Rough figures, taken from calculations and perturbed at random

[approximate HSE] 4H-SiC, complex of S on the C site and a F interstitial defect (S_C–F_i): E_bind (positive means attraction) for neutral defects = 3.59 eV
[approximate HSE] monoclinic HfO2 (P21/c), Lu on Hf's site next to N on O's site (remark: the host may rearrange around Lu_Hf–N_O(+1)): E_bind (positive means attraction) for (Lu_Hf-N_O) (q = +1) from Lu_Hf (q = -1) + N_O (q = +2) = 0.9 eV
[approximate HSE] monoclinic Ga2O3, complex of C on the O site and Si on the Ga site (C_O–Si_Ga): donor level (+/0) above Ev = 2.75 eV
[approximate HSE] ordered Hf0.5Zr0.5O2 (Pc), complex of La on the Zr site and Ti on the Hf site (La_Zr–Ti_Hf), ordered alloy structure (remark: the host may rearrange around La_Zr–Ti_Hf(+1); the host may rearrange around La_Zr(+2); the host may rearrange around Ti_Hf(+2)): E_bind (positive means attraction) for Fermi level at the host's own trapped hole's level = -0.34 eV